These calculated values have been blurred a little, so none is exact

Formula, Case, Functional, Fixed-charge binding energy for Zr_La(+1) + v_O(+2) → Zr_La–v_O(+3) [eV]
hexagonal La2O3, Zr on La's site next to a vacancy of O, approximate HSE06, 0.77